These calculated values have been blurred a little, so none is exact.

As for the Sb–S complex (Sb_{Ge}–S_{Ge}) in diamond-cubic Ge (Fd-3m) (remark: at or just beyond a band edge in HSE06), the transition level above valence band (+1/-1) with approximate DFT-HSE06 comes out at 0.81 eV.
For the hole barrier from the first layer into the second for Ge/Si0.71875Ge0.28125 on Ge(001), the approximate HSE06 + spin-orbit coupling value is 0.3 eV.
The approximate r²SCAN with HSE06 band edges prediction for the hole barrier of a MoNi4/InAlAs2(110) Schottky contact (remark: this method failed its lab check) is about 1.2 eV.
Within approximate r²SCAN+rVV10 with HSE06 band edges, the valence offset (film less substrate) for the c-BN(110)/trigonal Li2CeN2(10-11) interface comes to about -1.2 eV.
Within approximate r²SCAN+rVV10, the work of separation for cubic Si(100) grown on orthorhombic BaI2(100) comes to about 0.8 J/m².
For the Li–vacancy complex (Li_{i}–V_{Si}) in diamond cubic Si (Fd-3m) (remark: the atom fills the vacancy), we find the approximate DFT-HSE06 transition level above valence band (-1/-2) to be 1.35 eV.
